{"compound": "BaO(110) covered by Sb(0001)", "method": "ML-r2SCAN+rVV10 with HSE06 band edges", "electron barrier [eV]": 0.87}
{"compound": "CaSnO₃(001) covered by Fe(110)", "method": "ML-r2SCAN+rVV10 with HSE06 band edges", "electron barrier [eV]": 0.33}
{"compound": "BeO(112̄0) covered by Zr(0001)", "method": "ML-r2SCAN+rVV10 with HSE06 band edges", "electron barrier [eV]": 4.51}
{"compound": "quartz-structured GeO₂(0001) covered by CuAu(101)", "method": "ML-r2SCAN+rVV10 with HSE06 band edges", "electron barrier [eV]": 0.51}
{"compound": "β-gallia-structured Ga₂O₃(100) covered by Zn(0001)", "method": "ML-r2SCAN+rVV10 with HSE06 band edges", "electron barrier [eV]": 0.41}
{"compound": "Y₂O₃(110) covered by V(110)", "method": "ML-r2SCAN+rVV10 with HSE06 band edges", "electron barrier [eV]": 1.32}
{"compound": "AlN(112̄0) covered by Na(110)", "method": "ML-r2SCAN+rVV10 with HSE06 band edges", "electron barrier [eV]": 2.30}
{"compound": "zinc blende-structured BN(110) covered by Tl(0001)", "method": "ML-r2SCAN+rVV10 with HSE06 band edges", "electron barrier [eV]": 1.74}
{"compound": "Li-terminated LiAlO₂(101) covered by Ga(010)", "method": "ML-r2SCAN+rVV10 with HSE06 band edges", "electron barrier [eV]": 2.69}
{"compound": "LaOBr(001) covered by Os(0001)", "method": "ML-r2SCAN+rVV10 with HSE06 band edges", "electron barrier [eV]": 1.73}
{"compound": "MgTiO₃(0001) covered by Ni(001)", "method": "ML-r2SCAN+rVV10 with HSE06 band edges", "electron barrier [eV]": 1.66}
{"compound": "MgTiO₃(0001) covered by Pt(001)", "method": "ML-r2SCAN+rVV10 with HSE06 band edges", "electron barrier [eV]": 2.84}
{"compound": "polar orthorhombic hafnia-structured ZrO₂(100) covered by Sn(100)", "method": "ML-r2SCAN+rVV10 with HSE06 band edges", "electron barrier [eV]": 1.31}
{"compound": "Ag(111) on CeO2(111) (fluorite structure)", "method": "ML-r2SCAN+rVV10 with HSE06 band edges", "electron barrier [eV]": 0.84}
{"compound": "ZnAl₂O₄(001) covered by Nb(110)", "method": "ML-r2SCAN+rVV10 with HSE06 band edges", "electron barrier [eV]": 1.87}
{"compound": "KMgF₃(110) covered by Au(001)", "method": "ML-r2SCAN+rVV10 with HSE06 band edges", "electron barrier [eV]": 4.15}
{"compound": "GaN(101̄0) covered by Tl(0001)", "method": "ML-r2SCAN+rVV10 with HSE06 band edges", "electron barrier [eV]": 1.26}
{"compound": "Y₂O₃(110) covered by Al(111)", "method": "ML-r2SCAN+rVV10 with HSE06 band edges", "electron barrier [eV]": 1.51}
{"compound": "CaMoO₄(001) covered by Co(0001)", "method": "ML-r2SCAN+rVV10 with HSE06 band edges", "electron barrier [eV]": 0.72}
{"compound": "Al3Sc(111) on SrO(001) (rock salt structure)", "method": "ML-r2SCAN+rVV10 with HSE06 band edges", "electron barrier [eV]": 1.35}
{"compound": "ZnF₂(110) covered by Ga(010)", "method": "ML-r2SCAN+rVV10 with HSE06 band edges", "electron barrier [eV]": 1.27}
{"compound": "LaPO₄(010) covered by Ni(001)", "method": "ML-r2SCAN+rVV10 with HSE06 band edges", "electron barrier [eV]": 3.55}
{"compound": "AlF₃(112̄0) covered by Os(0001)", "method": "ML-r2SCAN+rVV10 with HSE06 band edges", "electron barrier [eV]": 2.42}
{"compound": "NaTaO₃(120) covered by CuAu(101)", "method": "ML-r2SCAN+rVV10 with HSE06 band edges", "electron barrier [eV]": 0.38}
{"compound": "corundum-structured In₂O₃(011̄2) covered by Ni(111)", "method": "ML-r2SCAN+rVV10 with HSE06 band edges", "electron barrier [eV]": -0.10}
{"compound": "NaCl(001) covered by Cr(110)", "method": "ML-r2SCAN+rVV10 with HSE06 band edges", "electron barrier [eV]": 1.93}
{"compound": "Y₂SiO₅(001) covered by Cu₃Au(111)", "method": "ML-r2SCAN+rVV10 with HSE06 band edges", "electron barrier [eV]": 3.54}
{"compound": "Mo(110) on Ta2O5(110) (B-type pentoxide structure)", "method": "ML-r2SCAN+rVV10 with HSE06 band edges", "electron barrier [eV]": 0.97}
{"compound": "YOF(0001) covered by TiN(001)", "method": "ML-r2SCAN+rVV10 with HSE06 band edges", "electron barrier [eV]": 1.46}
{"compound": "CaO(110) covered by CuAu(101)", "method": "ML-r2SCAN+rVV10 with HSE06 band edges", "electron barrier [eV]": 2.51}
{"compound": "LaOCl(001) covered by Na(110)", "method": "ML-r2SCAN+rVV10 with HSE06 band edges", "electron barrier [eV]": 0.50}
{"compound": "Pb(111) on Sr-ended SrSnO3(010) (orthorhombic perovskite structure)", "method": "ML-r2SCAN+rVV10 with HSE06 band edges", "electron barrier [eV]": 0.58}